ML-r²SCAN+rVV10 gives tetragonal In(110) on top of cubic Fe(100) a shortest distance across of 2.7 Å.
ML-r²SCAN+rVV10 predicts that hexagonal Ti3Se4(10-10) on top of cubic GaP(110) has a shortest distance across of 2.4 Å.
ML-r²SCAN+rVV10 gives tetragonal BaS3(001) on top of rhombohedral GeTe(11-20) a shortest distance across of 2.6 Å.
ML-r²SCAN+rVV10 gives tetragonal CuAlSe2(103) on top of cubic CdTe(100) a shortest distance across of 2.6 Å.